Pd3Sn on SiGe(110)
functional: ML-r2SCAN with HSE06 band edges
remark: this method failed a lab check
electron barrier: 0.72 eV

HfGa3/AlGaN2(0001)
functional: ML-r2SCAN with HSE06 band edges
remark: this method failed a lab check
electron barrier: 1.34 eV